Within ML-r²SCAN+rVV10, Sn(100)/Mo2N(101) (remark: this method failed a lab check) is found to have a work of separation of 2.12 J/m².
Within ML-r²SCAN+rVV10, Co(0001)/bixbyite-type In2O3(110) (remark: this method failed a lab check) is found to have a work of separation of 1.95 J/m².
Pb(001)/ZnTiO3(0001) was studied in ML-r²SCAN+rVV10 (remark: this method failed a lab check), where its work of separation equals 0.61 J/m².
Within ML-r²SCAN+rVV10, Al3Sc(111)/Li2O(111) (remark: this method failed a lab check) is found to have a work of separation of 0.51 J/m².
Bi(0001)/MoC(10−10) was studied in ML-r²SCAN+rVV10 (remark: this method failed a lab check), where its work of separation equals 1.07 J/m².
Within ML-r²SCAN+rVV10, Bi(0001)/PbWO4(101) (remark: this method failed a lab check) is found to have a work of separation of 0.27 J/m².
Re(0001)/SnO2(100) was studied in ML-r²SCAN+rVV10 (remark: this method failed a lab check), where its work of separation equals 2.53 J/m².
Within ML-r²SCAN+rVV10, CuAu(101)/TaB(111) (remark: this method failed a lab check) is found to have a work of separation of 3.25 J/m².
Within ML-r²SCAN+rVV10, Sr(001) on LiGaO2(010) (β-NaFeO2 structure) (remark: this method failed a lab check) is found to have a work of separation of 1.59 J/m².
Tl(0001) on In2O3(110) (bixbyite structure) was studied in ML-r²SCAN+rVV10 (remark: this method failed a lab check), where its work of separation equals 1.03 J/m².
Within ML-r²SCAN+rVV10, Cr(110) on MoO2(010) (tugarinovite structure) (remark: this method failed a lab check) is found to have a work of separation of 3.22 J/m².
TiN(001)/baddeleyite-type HfO2(001) was studied in ML-r²SCAN+rVV10 (remark: this method failed a lab check), where its work of separation equals 1.40 J/m².
Mg(0001) on ReB2(11−20) (rhenium diboride structure) was studied in ML-r²SCAN+rVV10 (remark: this method failed a lab check), where its work of separation equals 3.12 J/m².
Ru(0001) on LaGaO3(010) (orthorhombic perovskite structure) was studied in ML-r²SCAN+rVV10 (remark: this method failed a lab check), where its work of separation equals 2.43 J/m².
Within ML-r²SCAN+rVV10, Pt(001) on Ti2N(110) (anti-rutile structure) (remark: this method failed a lab check) is found to have a work of separation of 4.96 J/m².
In(101)/ScN(001) was studied in ML-r²SCAN+rVV10 (remark: this method failed a lab check), where its work of separation equals 0.96 J/m².